Neural-network predictions:

amorphous Si81Zr19 oxynitride with 24% N | ML-r²SCAN+rVV10 (remark: a learned potential made the glass) | formation energy E_f -2.54 eV atom⁻¹
TaC (100)/orthorhombic BaTiO₃ (100) junction, coincidence cell 2 | ML-r²SCAN+rVV10 (remark: this method failed a lab check) | work of separation W_sep 1.63 J/m^2
MgNi₄O₈ (R3̄m, #166) | ML-r²SCAN+U and HSE06 | static ε_r 9.9
ZnₓCd₁₋ₓSe (x = 0.875)/InₓAl₁₋ₓAs (x = 0.8125) interface, strained to GaAs (110) | ML-HSE06 + SOC (remark: this method failed a lab check) | conduction band offset of In₀.₈₁₂₅Al₀.₁₈₇₅As with respect to Zn₀.₈₇₅Cd₀.₁₂₅Se -0.30 eV
amorphous Ge70Si25Ti5 oxynitride with 43% N | ML-r²SCAN+rVV10 (remark: a learned potential made the glass) | density 4.00 g cm⁻³
30.3La₂O₃–28.7Al₂O₃–36.1SiO₂–4.9Y₂O₃ glass (mol%) | ML-r2SCAN (remark: a learned potential made the glass) | energy of formation -3.38 eV atom⁻¹
amorphous Co52B41Zr7 | ML-r2SCAN (remark: a learned potential made the glass) | density 7.50 g cm⁻³
Sr₂PtZn₃ (Fmmm, #69) | ML-r²SCAN+rVV10, quasi-harmonic to first order | r2SCAN-calculated average linear thermal expansivity at T = 300 K 15.9 ppm/K
85.6SiO₂–11.1Y₂O₃–3.3SrO glass (mol%) | ML-r2SCAN (remark: a learned potential made the glass) | energy of formation -3.10 eV atom⁻¹
YAu on Si(111), with segregated O | ML-r2SCAN | interface energy -1.24 J/m^2
Al₃NS₃ (Pmn2₁, #31) | ML-HSE06 with spin-orbit coupling where it matters, averaged at 300 K, over all directions | average hole effective mass (HSE06) 1.40 m_e
Ge₃SbN₃S₃ (P6₃, #173) | ML-r²SCAN and r²SCAN+rVV10 | static ε_r 9.7
Fr₂SnTeS₂(111) surface (C2/m, #12) | ML-r²SCAN+rVV10 | ionisation energy 4.39 eV
CaSi₂–Cd₂SeTe (001) interface | ML-r2SCAN | interface energy -1.28 J/m^2
Si₀.₉P₀.₀₅B₀.₀₅O₀.₃₄₈N₁.₁₀₁ glass | ML-r²SCAN+rVV10 (remark: a learned potential made the glass) | formation energy E_f -1.41 eV atom⁻¹
NiCP (F4̄3m, #216) | ML-r2SCAN | heat of formation 0.15 eV atom⁻¹
ZrV₂Al₂₀ (Fd3̄m, #227) | ML-r2SCAN | bare plasma frequency ω_pl 2.58 eV
amorphous Te64Bi19Si11Hf6 oxide | ML-r²SCAN+rVV10 (remark: a learned potential made the glass) | density 6.04 g cm⁻³
CsCr₂Ga₂AsO₁₂(111) surface (Fm3̄, #202), from the bulk band edges | ML-HSE06 | ionisation energy 7.70 eV
La₅Pd₅Pb₈ (P6₃/mcm, #193) | ML-r2SCAN | heat of formation -0.73 eV atom⁻¹
antimony sulfide (R3̄m, #166), at a temperature of 300 K | ML-r²SCAN+rVV10 | isotopically pure κ_ph 1.77 W/(m·K)
P63/mmc Mg(10-10) on Pm-3m TlBr(110) | ML-r²SCAN+rVV10 with HSE06 band edges (remark: this method failed a lab check) | electron Schottky barrier -0.29 eV
SrCu₂In(101̄1) surface (R3̄m, #166) | ML-r2SCAN | workfunction 3.33 eV
Eu₂HoTaO₆ (P1̄, #2) | ML-r2SCAN | bulk modulus B_0 155 GPa